Properties predicted by machine learning for known or invented materials.

With ML-r2SCAN, we obtain for the (010) face of ZnCu2GeTe2S2 (Pmn2_1) a VBM depth below vacuum of 4.87 eV.